We used a machine-learned model to estimate what the named method would give for every value below; these are not calculations or measurements. Some random noise has been added.

Result for the beryllium-antimony pair (Be_Ge–Sb_Ge) in α-quartz germanium oxide, ML-estimated HSE06 hybrid DFT level, binding energy (neutral pair from neutral constituents, energy released on pairing): 4.65 eV.
The entry for the nearest-neighbour configuration of an adsorbed ruthenium atom and a single W vacancy in ML WS$_{2}$ records the ML-estimated HSE06 hybrid DFT binding energy (energy released when two neutral defects form a neutral pair) as about 5.73 eV.
The ML-estimated HSE06 hybrid DFT value of the binding energy for the 1NN complex of boron on the Mo sublattice with substitutional carbon on the Se site in ML MoSe$_{2}$ (remark: all defects neutral) is 1.90 eV.
For a system consisting of a Nb_i-H_i pair in wurtzite aluminum nitride, the ML-estimated HSE06 hybrid DFT pair binding energy for neutral defects (> 0 is attractive) is about 1.8 eV.
ML-estimated HSE06 hybrid DFT | the Al–Mo complex (Al_Cu–Mo_i) in cuprite (Cu2O) | association energy (> 0 is attractive) for neutral pair from neutral constituents | 2.1 eV
If ML-estimated HSE06 hybrid DFT is used for the Pd-As pair (Pd_{Sc}–As_{Sc}) in C-type scandium oxide, the resulting binding energy E_b (neutral pair from neutral constituents, positive means attraction) is 1.0 eV.
For a system consisting of Li on Ti's site next to N on O's site in anatase TiO2 (I41/amd), the ML-estimated HSE06 hybrid DFT binding energy (neutral pair from neutral constituents, isolated defects minus complex) is 0.58 eV.
In this work, the binding energy (positive if they attract) (between neutral defects) for C on O's site next to interstitial Mo in tetragonal SrTiO3 (I4/mcm) at the ML-estimated HSE06 hybrid DFT level is 4.2 eV.
Method: ML-estimated HSE06 hybrid DFT; property: pairing energy for neutral defects (positive if bound); structure: a nearest-neighbor W_Sn–Pd_Sn pair in rutile SnO2 (P42/mnm, no. 136); value: 0.8 eV.
In ML-estimated HSE06 hybrid DFT, the association energy (energy released on pairing) for neutral defects associated with a Ge dopant on an Al site adjacent to an interstitial Ti atom (Ge(Al)–Ti(i)) in θ-aluminum oxide (C2/m) is 1.8 eV.
Within the ML-estimated HSE06 hybrid DFT approximation, the complex binding energy (energy released on pairing) for neutral defects for the Bi_Se–C_Se center in ZnSe takes the value 0.8 eV.
Evaluating the pair binding energy (positive if bound) for neutral pair from neutral constituents for the Ge_Mo–V_S complex in molybdenite (molybdenum disulfide) (P6₃/mmc) with ML-estimated HSE06 hybrid DFT gives 1.9 eV.
We report the ML-estimated HSE06 hybrid DFT binding energy of the complex for neutral defects (energy cost of separating the pair) for a defect pair of an interstitial Pt atom and a S substitutional on O in InGaZnO4 (indium gallium zinc oxide) (P2/m, ordered alloy phase) as 0.44 eV.
Question: For sodium on the Mo sublattice and a single bromine atom replacing Se on neighbouring sites in ML MoSe$_{2}$, what is the defect-pair binding energy (all species neutral, positive for attraction) in ML-estimated HSE06 hybrid DFT? Answer: 2.5 eV.
What does ML-estimated HSE06 hybrid DFT give for the binding energy of the complex (neutral pair from neutral constituents, positive if bound) of Mn on Zr's site next to interstitial Ti in monoclinic ZrO2 (P21/c)? 6.4 eV.
